amorphous (SiO2)0.727(La2O3)0.212(TiO2)0.061
functional: an ML model of a learned potential
volumetric mass density: 3.85 g cm⁻³

amorphous Ge36Sb11Se53 (at.%)
functional: an ML model of a learned potential
volumetric mass density: 4.75 g cm⁻³

amorphous Si63Sr33La4 oxynitride with 27% N
functional: an ML model of a learned potential
volumetric mass density: 3.49 g cm⁻³

amorphous (SiO2)0.54(Y2O3)0.263(Ta2O5)0.197
functional: an ML model of a learned potential
volumetric mass density: 4.95 g cm⁻³

amorphous Si0.53Al0.26Sr0.21O0.88N0.52
functional: an ML model of a learned potential
volumetric mass density: 3.20 g cm⁻³

amorphous Si0.78Ti0.22O1.83N0.12
functional: an ML model of a learned potential
volumetric mass density: 2.46 g cm⁻³

amorphous Si0.7Ta0.3O1.48N0.44
functional: an ML model of a learned potential
volumetric mass density: 4.03 g cm⁻³

amorphous (SiO2)0.889(Al2O3)0.058(MgO)0.053
functional: an ML model of a learned potential
volumetric mass density: 2.24 g cm⁻³

amorphous Ge41Si8S51
functional: an ML model of a learned potential
volumetric mass density: 3.19 g cm⁻³

amorphous Al0.59Si0.41O1.37N0.22
functional: an ML model of a learned potential
volumetric mass density: 2.72 g cm⁻³

amorphous Si46Y46Al8 oxynitride with 8% N
functional: an ML model of a learned potential
volumetric mass density: 3.85 g cm⁻³

amorphous Si24Sb11Te65 (at.%)
functional: an ML model of a learned potential
volumetric mass density: 4.69 g cm⁻³

amorphous Ge18As26Te38Se18 (at.%)
functional: an ML model of a learned potential
volumetric mass density: 4.88 g cm⁻³

amorphous Ge17Sb20S63 (at.%)
functional: an ML model of a learned potential
volumetric mass density: 3.25 g cm⁻³

amorphous Ta62S29Al9 oxide
functional: an ML model of a learned potential
volumetric mass density: 5.19 g cm⁻³

amorphous Si47Mg46Ti7 oxynitride with 10% N
functional: an ML model of a learned potential
volumetric mass density: 2.73 g cm⁻³

amorphous Ga11Ge8Si21Te16S44 (at.%)
functional: an ML model of a learned potential
volumetric mass density: 2.94 g cm⁻³

amorphous Si11Se89
functional: an ML model of a learned potential
volumetric mass density: 3.75 g cm⁻³

amorphous As52Te8Se40 (at.%)
functional: an ML model of a learned potential
volumetric mass density: 4.44 g cm⁻³

amorphous (SrO)0.644(Y2O3)0.13(SiO2)0.226
functional: an ML model of a learned potential
volumetric mass density: 4.26 g cm⁻³

amorphous La50Al40Sb10 oxide
functional: an ML model of a learned potential
volumetric mass density: 4.94 g cm⁻³

amorphous S70Sc30 oxynitride with 20% N
functional: an ML model of a learned potential
volumetric mass density: 3.26 g cm⁻³

amorphous (SiO2)0.72(MgO)0.2(TiO2)0.08
functional: an ML model of a learned potential
volumetric mass density: 2.36 g cm⁻³

amorphous As41Ge19Se33Te7
functional: an ML model of a learned potential
volumetric mass density: 4.49 g cm⁻³

amorphous Ga24Sb6Te52Se18 (at.%)
functional: an ML model of a learned potential
volumetric mass density: 5.28 g cm⁻³

amorphous Si0.9Ta0.1O1.49N0.37
functional: an ML model of a learned potential
volumetric mass density: 2.98 g cm⁻³

amorphous Si68Sc32 oxide
functional: an ML model of a learned potential
volumetric mass density: 2.59 g cm⁻³

amorphous Ge0.6Al0.25Y0.15O1.14N0.44
functional: an ML model of a learned potential
volumetric mass density: 4.02 g cm⁻³

amorphous (SiO2)0.907(La2O3)0.093
functional: an ML model of a learned potential
volumetric mass density: 2.89 g cm⁻³

amorphous Mg52Si48 oxynitride with 6% N
functional: an ML model of a learned potential
volumetric mass density: 2.68 g cm⁻³

amorphous (Al2O3)0.329(SiO2)0.571(Y2O3)0.1
functional: an ML model of a learned potential
volumetric mass density: 2.94 g cm⁻³

amorphous Ti0.52Si0.48O1.38N0.41
functional: an ML model of a learned potential
volumetric mass density: 3.33 g cm⁻³